Crystal, Space group, Functional, Cohesive energy including spin-orbit coupling [eV atom⁻¹]
Ca5Rh2Sn2, "Cmce, No. 64", ML-DFT (r2SCAN), 3.57
BiTeInO6, "P42nm, No. 102", ML-DFT (r2SCAN), 3.83
Zr5Nb5Re6As12N4, P21/m, ML-DFT (r2SCAN), 5.75
Ba6Ca3Zn2Ag9Sn, "Pc, No. 7", ML-DFT (r2SCAN), 2.73